# Approximate values from a learned model for possibly hypothetical materials

Calculations on LaZn on Si(111) with ML-DFT-r2SCAN yield an interface energy E_int of -0.5 J m-2.
Calculations on NbSn2 on AlN(10-10) with ML-DFT-r2SCAN yield an interface energy E_int of 2.1 J m-2.
Calculations on a film of Ta2Si on c-BN (110) with ML-DFT-r2SCAN yield an interface energy E_int of 4.0 J m-2.
With ML-DFT-r2SCAN, we obtain for a film of HfB2 on BAs (001) an interface energy E_int of 2.3 J m-2.
With ML-DFT-r2SCAN, we obtain for a film of Ir2Si on GaP (110) an interface energy E_int of 0.7 J m-2.
With ML-DFT-r2SCAN, we obtain for a film of NiSb2 on InP (001) an interface energy E_int of 0.8 J m-2.
Calculations on a film of PtGa2 on β-Ga2O3 (-201) with ML-DFT-r2SCAN yield an interface energy E_int of 1.2 J m-2.
With ML-DFT-r2SCAN, we obtain for a film of MoNi3 on Ge (001) an interface energy E_int of 0.6 J m-2.
Calculations on a film of ZrSi on InAlAs2 (110) with ML-DFT-r2SCAN yield an interface energy E_int of 0.8 J m-2.
With ML-DFT-r2SCAN, we obtain for a film of ScSe on InGaP2 (001) an interface energy E_int of -0.1 J m-2.
With ML-DFT-r2SCAN, we obtain for a film of Yb3Ge5 on Si (110) an interface energy E_int of 0.6 J m-2.
With ML-DFT-r2SCAN, we obtain for a film of YNi on 6H-SiC (000-1) an interface energy E_int of 1.0 J m-2.
Calculations on a film of YNi on Si (111) with ML-DFT-r2SCAN yield an interface energy E_int of -1.0 J m-2.
Calculations on a film of TiRe on c-BN (001) with ML-DFT-r2SCAN yield an interface energy E_int of 3.3 J m-2.
With ML-DFT-r2SCAN, we obtain for a film of Zr2Rh on ZnO (10-10) an interface energy E_int of -4.1 J m-2.
With ML-DFT-r2SCAN, we obtain for a film of CrGe on CdTe (001) an interface energy E_int of 1.3 J m-2.
With ML-DFT-r2SCAN, we obtain for a film of YAs on 3C-SiC (110) an interface energy E_int of 2.7 J m-2.
Calculations on a film of WRh3 on 3C-SiC (001) with ML-DFT-r2SCAN yield an interface energy E_int of 1.4 J m-2.
With ML-DFT-r2SCAN, we obtain for Ti2N on Si(001), with segregated Pt an interface energy E_int of 0.7 J m-2.
With ML-DFT-r2SCAN, we obtain for a film of HfPd3 on ZnO (10-10) an interface energy E_int of 0.4 J m-2.
Calculations on a film of MoNi3 on BeTe (110) with ML-DFT-r2SCAN yield an interface energy E_int of 1.3 J m-2.
Calculations on a film of VN on AlP (110) with ML-DFT-r2SCAN yield an interface energy E_int of 1.0 J m-2.
With ML-DFT-r2SCAN, we obtain for a film of Ir2Si on β-Ga2O3 (100) an interface energy E_int of 1.2 J m-2.
Calculations on a film of IrSn2 on GaAs (110) with ML-DFT-r2SCAN yield an interface energy E_int of 0.9 J m-2.